Estimated by a model fitted to DFT

* C in Fd-3m, P substituting for C next to an extra, interstitial Mn atom: surrogate HSE06 (remark: shallow levels aren't counted) +1/0 ionization level above the VBM 3.16 eV